Values estimated by a neural network for known or invented materials:

According to ML-DFT (r2SCAN), Er3InN (Pm-3m) has a shear modulus of elasticity of 77 GPa. At the ML model of a dielectric-dependent hybrid + spin-orbit coupling level, β-Ga2O3/β-Al1.25Ga0.75O3 on β-In0.25Ga1.75O3(001) (remark: this method failed a lab check) shows a conduction band offset of the second layer with respect to the first layer of 1.04 eV.